Machine-learning estimates, not calculations

1. CdO(100) (Fm3̄m) with a CoSi(100) (P2₁3) overlayer: estimated r2SCAN+rVV10 (remark: this method failed a lab check: work of separation) work of separation 1.5 J/m²
2. Sr₄As₂O(001) (I4/mmm) with a HfSiS(001) (P4/nmm) overlayer: estimated r2SCAN+rVV10 (remark: this method failed a lab check: work of separation) work of separation 0.5 J/m²
3. Ni₃P(110) (I4̄) with a Th(110) (Fm3̄m) overlayer: estimated r2SCAN+rVV10 work of separation 3.1 J/m²
4. MgI₂(0001) (P3̄m1) with a Ba₂MgWO₆(111) (Fm3̄m) overlayer: estimated r2SCAN+rVV10 work of separation 0.4 J/m²
5. Zr(101̄1) (P6₃/mmc) with an YSe(100) (Fm3̄m) overlayer: estimated r2SCAN+rVV10 work of separation 1.8 J/m²
6. AgScSe₂(101̄0) (P3̄m1) with a GdNbO₄(221̄) (C2/c) overlayer: estimated r2SCAN+rVV10 work of separation 1.2 J/m²
7. P63/mmc Sr(10-11) on P63/mmc Be(10-11): estimated r2SCAN+rVV10 work of separation 1.8 J/m²
8. GaN(112̄0) (P6₃mc) with a TiGe₂(010) (Fddd) overlayer: estimated r2SCAN+rVV10 (remark: this method failed a lab check: work of separation) work of separation 1.6 J/m²
9. Mg₂NF(001) (I4₁/amd) with a TiO₂(112) (I4₁/amd) overlayer: estimated r2SCAN+rVV10 work of separation 0.7 J/m²
10. LuNbO₄(110) (C2/c) with a BaNiF₆(112̄0) (R3̄m) overlayer: estimated r2SCAN+rVV10 work of separation 0.9 J/m²
11. MoSe₂(0001) (P6₃/mmc) with a Sr₂NBr(101̄4) (R3̄m) overlayer: estimated r2SCAN+rVV10 work of separation 0.5 J/m²
12. ZrO₂(100) (P4₂/nmc) with a K₂HgO₂(110) (I4/mmm) overlayer: estimated r2SCAN+rVV10 work of separation 1.3 J/m²
13. Ba(110) on an O-terminated PtCoO₂(0001) substrate: estimated r2SCAN+rVV10 (remark: this method has passed no lab check, and failed one on pairs that react) work of separation 4.2 J/m²
14. RbLuO₂(101̄4) (R3̄m) with a MgAl₂Se₄(0001) (R3̄m) overlayer: estimated r2SCAN+rVV10 work of separation 0.3 J/m²
15. Ca₄P₂O(001) (I4/mmm) with a PrMg₂(111) (Fd3̄m) overlayer: estimated r2SCAN+rVV10 (remark: this method failed a lab check: work of separation) work of separation 1.1 J/m²
16. ZrO₂(100) (P4₂/nmc) with a Rb₂TeCl₆(110) (Fm3̄m) overlayer: estimated r2SCAN+rVV10 work of separation 0.4 J/m²
17. Au(001) on NaF(110) (rock salt structure): estimated r2SCAN+rVV10 (remark: this method failed a lab check: a work of adhesion's change between two substrates) work of separation 0.5 J/m²
18. ScSe(100) (Fm3̄m) with a TbMg(110) (Pm3̄m) overlayer: estimated r2SCAN+rVV10 work of separation 1.4 J/m²
19. Pt(110) (Fm3̄m) with a Ni₃Sn₄(201̄) (C2/m) overlayer: estimated r2SCAN+rVV10 work of separation 3.6 J/m²
20. GaSb(110) (F4̄3m) with a CoAl(100) (Pm3̄m) overlayer: estimated r2SCAN+rVV10 (remark: this method failed a lab check: work of separation) work of separation 3.3 J/m²
21. Pd(100) (Fm3̄m) with an IrGe(011) (Pnma) overlayer: estimated r2SCAN+rVV10 work of separation 3.3 J/m²
22. Rh(001) on CdF2(110) (fluorite structure): estimated r2SCAN+rVV10 (remark: this method failed a lab check: a work of adhesion's change between two substrates) work of separation 1.4 J/m²
23. AgMg(110) on a CaF₂(111) substrate: estimated r2SCAN+rVV10 (remark: this method failed a lab check: a work of adhesion's change between two substrates) work of separation 0.6 J/m²
24. C2/m CuAl(11-2) on P-62m NaO(10-10): estimated r2SCAN+rVV10 (remark: this method failed a lab check: work of separation) work of separation 1.6 J/m²